Zn2GaAsTe2 (space group Imm2, #44), (010) surface plane by ML-r²SCAN+rVV10 => surface energy per unit area 0.48 J m-2
V3CuZn (space group P4/nmm), (001) surface by ML-LDA => surface energy per unit area 1.89 J m-2
NiInPaS3 (space group Cmcm, #63), (010) surface plane by ML-r2SCAN => surface energy per unit area 0.14 J m-2
Tm2CuGe6 (space group Amm2, #38), (011) surface plane by ML-r2SCAN => surface energy per unit area 0.97 J m-2
Sn2As (space group R-3m, #166), (0001) surface plane by ML-r²SCAN+rVV10 => surface energy per unit area 0.35 J m-2
Sr6In2N (space group Fm-3m, #225), (100) surface plane by ML-r2SCAN => surface energy per unit area 0.52 J m-2
Sc2W2B (space group Cmcm), (111) surface by ML-r2SCAN => surface energy per unit area 2.07 J m-2
CuHgAlTe3 (space group I-42d), (111) surface by ML-r2SCAN => surface energy per unit area 0.33 J m-2
Y2FeIr4P3 (space group P-4m2, #115), (111) surface plane by ML-r2SCAN => surface energy per unit area 1.65 J m-2
AgNbTe2 (space group Cm, #8), (111) surface plane by ML-r²SCAN+rVV10 => surface energy per unit area 0.52 J m-2
CuZrSbO5 (space group P-1, #2), (021) surface plane by ML-r²SCAN+rVV10 => surface energy per unit area 0.83 J m-2
Pt3AgBi (space group P21/m, #11), (10-2) surface plane by ML-r²SCAN+rVV10 => surface energy per unit area 1.28 J m-2
NiY7Al24N32 (space group Cm), (110) surface by ML-r2SCAN => surface energy per unit area 1.90 J m-2
Sc15VTiFe8Pt7 (space group R3m, #160), (0001) surface plane by ML-PBEsol => surface energy per unit area 1.77 J m-2
HfV12Ge7Rh7 (space group C2/m, #12), (20-1) surface plane by ML-r2SCAN => surface energy per unit area 2.10 J m-2
RhZn4 (space group P3121, #152), (10-10) surface plane by ML-r2SCAN => surface energy per unit area 1.25 J m-2
Zr5CuGe2Te11 (space group R3m, #160), (01-12) surface plane by ML-r²SCAN+rVV10 => surface energy per unit area 0.45 J m-2
Cs2AuAsTe4 (space group Fddd, #70), (001) surface plane by ML-r²SCAN+rVV10 => surface energy per unit area 0.18 J m-2
SrPd5As2 (space group Immm, #71), (130) surface plane by ML-r2SCAN => surface energy per unit area 0.91 J m-2
Sm2Ho5LuO (space group I4/mcm, #140), (310) surface plane by ML-r²SCAN+rVV10 => surface energy per unit area 1.24 J m-2
Hf4BaO2 (space group P63/mmc, #194), (10-13) surface plane by ML-r2SCAN => surface energy per unit area 1.14 J m-2
CdInSbS (space group R3m), (10-11) surface by ML-r²SCAN+rVV10 => surface energy per unit area 0.58 J m-2
ZrTi3Mo2 (space group P4/mmm, #123), (111) surface plane by ML-r2SCAN => surface energy per unit area 2.12 J m-2
Rh5Ga2Ir5 (space group Pmn21, #31), (230) surface plane by ML-r²SCAN+rVV10 => surface energy per unit area 2.55 J m-2